Rough figures, taken from calculations and perturbed at random.

The approximate DFT-HSE06 result for the E(dopant in In0.25Ga0.75As) − E(dopant in GaAs) of substitutional O on the As site at the In0.25Ga0.75As/GaAs(001) interface (1.56×10¹⁴ per cm²) is about -0.3 eV.
With approximate DFT-r2SCAN, the partitioning energy (bulk Si0.5Ge0.5 minus bulk Ge) for interfacial H_i in Si0.5Ge0.5/Ge(001) (1.55×10¹⁴ per cm²) (remark: the alloy is an ordered stand-in) is about -0.12 eV.
Note that the approximate DFT-HSE06 partitioning energy (bulk Si0.5Ge0.5 minus bulk Si) for interfacial Li_i in Si0.5Ge0.5/Si(001) (1.69×10¹⁴ per cm²) (remark: the alloy is an ordered stand-in) is about -0.1 eV.
For interstitial Cl at the Al0.25Ga0.75N/GaN(0001) interface (2.85×10¹⁴ per cm²) (remark: a nearly equal site gives another shift), the approximate DFT-r2SCAN E(dopant in Al0.25Ga0.75N) − E(dopant in GaN) is about 0.01 eV.
Checked the approximate DFT-HSE06 partitioning energy (bulk Si0.5Ge0.5 minus bulk Si) for Zn substituting for Ge or Si at the Si0.5Ge0.5/Si(111) heterointerface (1.95×10¹⁴ per cm²) (remark: the alloy is an ordered stand-in) and got about -0.63 eV.
